Surrogate-model predictions

According to surrogate r²SCAN+rVV10, hexagonal NdGa2(10-12) covered by B2 PrMg(100) has a work of separation of 2.32 J/m².
At the surrogate r²SCAN+rVV10 level, hexagonal Dy(0001) covered by hexagonal Hf(0001) shows a work of separation of 3.01 J/m².
At the surrogate r²SCAN+rVV10 level, rhombohedral IrF3(10-14) covered by tetragonal RbAlF4(001) shows a work of separation of 0.28 J/m².
According to surrogate r²SCAN+rVV10, cubic Co2MnGa(110) covered by rhombohedral Bi(0001) has a work of separation of 1.24 J/m².